README: all listed values are machine-learned estimates of what the stated method would give and should not be cited as calculations or measurements. Some random noise has been added.

Q: What is the surrogate HSE06 binding energy (positive if they attract) (between neutral defects) for the Se–Na complex (Se_Si–Na_Ge) in zinc-blende Si0.5Ge0.5 (alloy with ordered site occupancy)? A: 2.6 eV.
For Sb(0001) on TiSi(210) with 1.0e15 C atoms per square centimetre between them (remark: this method has passed no lab check, and failed one on pairs that react), surrogate r2SCAN+rVV10 gives the work of separation (relaxed, with the impurity staying on whichever surface gives the lower energy) as 0.6 J m⁻².
Density functional theory with surrogate HSE06 puts the pair binding energy (neutral defects, positive = bound) for a vacancy of Si next to interstitial Nb in diamond cubic Si (Fd-3m) at 2.4 eV.
Method: surrogate HSE06; property: Eb (isolated defects minus complex) for neutral defects; structure: the Zn–Cr complex (Zn_Ge–Crᵢ) in α-Ge; value: 1.8 eV.
Surrogate r2SCAN | one Cu atom in an interstitial position located at the Ge(111)/HfC (rock salt) boundary (remark: an idealized interface) | bulk-to-interface transfer energy (dopant energy at the best interface site minus that in the semiconductor) | -2.1 eV
For the vacancy-dopant cluster binding energy (amount by which the neutral cluster lies below all its isolated neutral parts) of a vacancy with three Te and one Ga on neighbouring lattice sites in Si, surrogate HSE06 yields 9.5 eV.
Within surrogate HSE06, the total binding energy (energy released on assembling the neutral cluster from isolated neutral defects) for a complex of one vacancy and one Al and one B on adjoining lattice sites in germanium comes to about 0.5 eV.
Note that the surrogate HSE06 association energy for neutral defects (> 0 is attractive) for a defect pair of Mn on a lattice site and interstitial S (Mn_Ge–S_i) in germanium (Ge) is 1.0 eV.
Using surrogate r2SCAN+rVV10, we find that the work of separation after relaxation for the Pt$_3$Sn(111)/V-terminated VB$_2$(0001) interface with Al at 0.19 monolayer coverage (remark: this method has passed no lab check, and failed one on pairs that react) is 4.5 J m⁻².
